Estimated by a model fitted to DFT

| compound | symmetry | system | theory | result |
|---|---|---|---|---|
| TiO2 | P42/mnm | Be migration by the vacancy mechanism, rutile, on Ti's site, paired with a vacancy of Ti, charge -6 | ML-estimated r2SCAN | energy barrier for diffusion (excluding formation) 1.45 eV |
| ZnSe | F-43m | interstitial Br atom in the -1 charge state, zinc-blende | estimated HSE06 | migration enthalpy 0.87 eV |
| SiC | F-43m | Cr migration by the vacancy mechanism, 3C, on Si's site, paired with a vacancy of Si, charge +3 | surrogate HSE06 | rate-limiting migration barrier 6.16 eV |
| MgO | Fm-3m | Sb on interstitial sites with charge +1, rock-salt | surrogate r2SCAN | rate-limiting migration barrier 0.94 eV |
| Nb | - | La on Nb moving with a neighbouring V_Nb, bcc | ML-r2SCAN | migration barrier 1.32 eV |
| θ-Al2O3 | - | Sr_Al–V_Al pair, q = -4 | estimated r2SCAN | migration barrier 2.83 eV |
| zinc-blende GaP | - | vacancy-assisted Se on P sites (with V_P), q = +2 | ML-predicted r2SCAN | energy barrier for diffusion (excluding formation) 2.73 eV |
| CdTe | F-43m | +1 state of vacancy-assisted Sb on Cd sites (with V_Cd), zinc-blende | ML-predicted r2SCAN | long-range migration barrier 1.64 eV |
| YOF | R-3m | S in interstitial configuration carrying total charge +2, rhombohedral | estimated r2SCAN | migration barrier 1.46 eV |
| BAs | - | Mn on B moving with a neighbouring V_B carrying total charge -1, zinc-blende | ML-r2SCAN | long-range migration barrier 3.57 eV |
| BN | F-43m | Br hopping via vacancies, zinc-blende, on N's site, paired with a vacancy of N, charge +1 | surrogate r2SCAN | activation energy for migration 7.67 eV |
| GaN | P63mc | +3 state of interstitially diffusing Zr, wurtzite | ML-predicted HSE06 | rate-limiting migration barrier 1.8 eV |
| HfO2 | P21/c | Mn_i with charge 0, monoclinic | estimated r2SCAN | kinetic barrier to long-range diffusion 2.65 eV |
| In0.5Ga0.5As, with In and Ga in alternate (001) planes (the real alloy is mostly random) | - | interstitial Mo atom in the +3 charge state | ML-estimated r2SCAN | kinetic barrier to long-range diffusion 1.23 eV |
| ZnS | F-43m | N_S bound to a nearest-neighbour S vacancy carrying total charge -1, zinc-blende | estimated r2SCAN | activation energy for migration 2.69 eV |
| ZnTe | F-43m | He interstitial, q = 0, zinc-blende | ML-r2SCAN | migration barrier 0.64 eV |
| CoSi2 | - | Cu substituting Si and migrating via a Si vacancy, fluorite-type | estimated r2SCAN | hopping barrier for long-range diffusion 1.83 eV |
| rutile SnO2 | - | -6 state of substitutional Ba on the Sn sublattice diffusing with a Sn vacancy | surrogate HSE06 | energy barrier for diffusion (excluding formation) 2.89 eV |
| AlN | P63mc | Sc_i with charge +3, wurtzite | ML-estimated r2SCAN | hopping barrier for long-range diffusion 1.67 eV |
| Sc2O3 | Ia-3 | F atom at an interstitial site carrying total charge -1, bixbyite | ML-r2SCAN | rate-limiting migration barrier 1.57 eV |
| ZrO2 | P42/nmc | interstitial Fe atoms in charge state 0, tetragonal | surrogate HSE06 | migration barrier 1.45 eV |
| La2O3 | P-3m1 | interstitial As with charge +5, hexagonal | estimated HSE06 | migration energy 2.01 eV |
| bulk 2H-WS2 | - | Mo_i^0 | ML-estimated r2SCAN | kinetic barrier to long-range diffusion 1.47 eV |
| SnO | P4/nmm | S_i carrying total charge 0, tetragonal | ML-estimated HSE06 | kinetic barrier to long-range diffusion 0.77 eV |